1. LaGaO3 (010)–Ta (110) interface: ML-r2SCAN+rVV10 (remark: this method failed a lab check) work of separation 3.37 J/m²